AlGaAs2(001) covered by La3S4
functional: ML-r2SCAN
interfacial energy: 0.54 J m⁻²

InGaP2(110) covered by NiAl
functional: ML-r2SCAN
interfacial energy: 1.18 J m⁻²